Estimates for ideal, clean interfaces

the interface between TiAl (101) and ruthenium diboride-structured RuB2 (210) was studied in ML-predicted r²SCAN+rVV10 (remark: this method has passed no lab check, and failed one on pairs that react), where its W_sep equals 3.95 J/m^2.

Within ML-predicted r²SCAN+rVV10, P-3m1 SrMg2Sb2(0001) on I4/mmm Ba2ZnN2(001) is found to have a W_sep of 1.15 J/m^2.

Within ML-predicted r²SCAN+rVV10, Pnma GeSe(100) on R-3m SmSI(0001) is found to have a W_sep of 0.21 J/m^2.

the cubic NiSi2 (111)/tetragonal CoF2 (110) interface was studied in ML-predicted r²SCAN+rVV10 (remark: this method failed a lab check: work of separation), where its W_sep equals 1.06 J/m^2.

Within ML-predicted r²SCAN+rVV10, the rhombohedral RbSmS2 (10-14)/rhombohedral RbTbSe2 (10-14) interface is found to have a W_sep of 0.97 J/m^2.

Within ML-predicted r²SCAN+rVV10, P63mc GaN(11-20) on R-3m Sr3V2O8(01-12) is found to have a W_sep of 1.02 J/m^2.

Within ML-predicted r²SCAN+rVV10, the cubic ThRh3 (110)/tetragonal CuGaS2 (101) interface (remark: this method failed a lab check: work of separation) is found to have a W_sep of 2.33 J/m^2.

I-43d Y2C3(100) on I4/mcm Ta2B(001) was studied in ML-predicted r²SCAN+rVV10, where its W_sep equals 3.4 J/m^2.

the hexagonal LaZn5 (11-21)/cubic CoGa (110) interface was studied in ML-predicted r²SCAN+rVV10, where its W_sep equals 2.53 J/m^2.

the cubic NbO (100)/cubic MgS (100) interface was studied in ML-predicted r²SCAN+rVV10 (remark: this method failed a lab check: work of separation), where its W_sep equals 0.99 J/m^2.

Zn(0001) on V2C(110) (ζ-Fe2N structure) was studied in ML-predicted r²SCAN+rVV10 (remark: this method has passed no lab check, and failed one on pairs that react), where its W_sep equals 3.14 J/m^2.

Within ML-predicted r²SCAN+rVV10, the rhombohedral Ba2BiSbO6 (11-20)/cubic CdSe (110) interface is found to have a W_sep of 0.62 J/m^2.

Im-3m Ra(110) on Cmcm NbB(001) was studied in ML-predicted r²SCAN+rVV10, where its W_sep equals 1.56 J/m^2.

Within ML-predicted r²SCAN+rVV10, the orthorhombic TaNi3 (010)/orthorhombic BiF3 (010) interface (remark: this method failed a lab check: work of separation) is found to have a W_sep of 1.59 J/m^2.

Within ML-predicted r²SCAN+rVV10, the cubic YH2 (111)/cubic Si (111) interface (remark: this method failed a lab check: work of separation) is found to have a W_sep of 2.78 J/m^2.

Within ML-predicted r²SCAN+rVV10, the cubic SrPd2 (111)/trigonal Sb2Te (0001) interface is found to have a W_sep of 1.32 J/m^2.